Machine-learning estimates, not calculations

Crystal  Method  Remark  Work of separation [J/m2]
LaGaO<sub>3</sub>(120) covered by Nb(110)  ML-r2SCAN+rVV10  this method failed a lab check: a work of adhesion's change between two substrates  2.35
MgCu<sub>2</sub>(110) on HfRu(100)  ML-r2SCAN+rVV10  -  3.7
Fm-3m Rb2PtCl6(110) on P-4m2 InGaP2(100) [zincblende (110)]  ML-r2SCAN+rVV10  -  0.34
Os(0001) on tetragonal MoO<sub>2</sub>(001)  ML-r2SCAN+rVV10  -  2.4